Approximate values: calculated results with some random noise added.

Applied to gold-vacancy-assisted migration of gold-site vanadium in Au (Fm-3m, fcc), approximate r2SCAN meta-GGA gives the E_form(vacancy) as 0.12 eV.
Approximate r2SCAN meta-GGA E_form(vacancy) for aluminum-vacancy-assisted migration of aluminum-site tin in Al (Fm-3m, fcc): 0.5 eV.
Approximate r2SCAN meta-GGA puts the E_form(vacancy) for silver-vacancy-assisted migration of silver-site magnesium in Ag (Fm-3m, fcc) at about 0.49 eV.
We report the approximate r2SCAN meta-GGA E_form(vacancy) for ruthenium-vacancy-assisted migration of ruthenium-site niobium in Ru (P6_3/mmc, hcp) as 2.72 eV.
The approximate r2SCAN meta-GGA value of the E_form(vacancy) for titanium-vacancy-assisted migration of titanium-site zinc in Ti (P6_3/mmc, hcp) is 2.24 eV.
Note that the approximate r2SCAN meta-GGA E_form(vacancy) for Ta migration by the vacancy mechanism in Ru (P63/mmc, hcp, on Ru's site, paired with a vacancy of Ru) is about 2.62 eV.
The E_form(vacancy) obtained with approximate r2SCAN meta-GGA for nickel-vacancy-assisted migration of nickel-site vanadium in Ni (Fm-3m, fcc) is about 2.0 eV.
Our approximate r2SCAN meta-GGA estimate of the E_form(vacancy) for Mo migration by the vacancy mechanism in Ni (Fm-3m, fcc, on Ni's site, paired with a vacancy of Ni) is 1.15 eV.
Estimated E_form(vacancy) for tantalum-vacancy-assisted migration of tantalum-site niobium in Ta (Im-3m, bcc) (approximate r2SCAN meta-GGA): about 2.8 eV.
For Re migration by the vacancy mechanism in Al (Fm-3m, fcc, on Al's site, paired with a vacancy of Al) (remark: The lowest form has the vacancy as far from the guest as the definition allows, so they may repel, and be kept together only by the definition), the E_form(vacancy) at the approximate r2SCAN meta-GGA level of theory is 0.6 eV.
For titanium-vacancy-assisted migration of titanium-site zinc in Ti (P6_3/mmc, hcp), approximate r2SCAN meta-GGA gives the E_form(vacancy) as about 2.49 eV.
Modelling aluminum-vacancy-assisted migration of aluminum-site zinc in Al (Fm-3m, fcc) with approximate r2SCAN meta-GGA, one finds that the E_form(vacancy) is about 0.88 eV.
Method: approximate r2SCAN meta-GGA; property: E_form(vacancy); structure: rhodium-vacancy-assisted migration of rhodium-site palladium in Rh (Fm-3m, fcc); value: about 1.94 eV.
Turning to ruthenium-vacancy-assisted migration of ruthenium-site germanium in Ru (P6_3/mmc, hcp), the approximate r2SCAN meta-GGA E_form(vacancy) amounts to about 3.20 eV.
The short answer is that the approximate r2SCAN meta-GGA E_form(vacancy) for rhodium-vacancy-assisted migration of rhodium-site platinum in Rh (Fm-3m, fcc) is about 1.89 eV.
